Estimates, from a fitted model

ML-estimated work function [electron volts]
La0.8Sr2.2Mn2O7 (I4/mmm): 4.41
VS₀.₈₄₃Se₀.₂: 4.40
Ga₄W₅: 4.50
La₀.₆₁Ca₀.₃₉B₆: 2.69
N₅Si₃ (P6₃/mcm): 5.40
LuBiO₃: 4.43
BaVSeF: 3.21
lithium auride (LiAu): 3.64
Lu₁₀Ge₇: 3.52
Hf₀.₁Zr₀.₉C: 4.00
La₂Hg: 3.18
Cr2SO6: 5.89
PS2 (P-3m1): 5.12
bismuth selenochloride (BiSeCl): 5.16
Be2Si: 4.71
TlBi₀.₁₃Sb₀.₈₇Te₂: 4.76
SrF₄: 6.57
Sb₄S₃ (Pnnm): 5.07
Cd₃PbO: 4.34
Ag3Mg3Pt: 3.93
Y4SiNi2: 3.22
Ti0.3Pt0.7PBr: 5.11
La₀.₉Sr₀.₁B₆: 2.64
La₀.₅₄Sr₀.₄₆B₆: 2.62
Cd0.91Ni0.09S (P63mc): 5.02
SiZr₃: 3.58
Sn1.02O1.5S0.5 (P-3m1): 5.15
CrPSe4: 4.92
AsHS₇F₆: 5.40
Mn₀.₂₈Ni₀.₇₂: 4.36
Mn₀.₈₈Ni₂.₀₁Se₀.₀₅Sb₀.₉₅: 4.57
La0.43Ca0.57B6: 2.75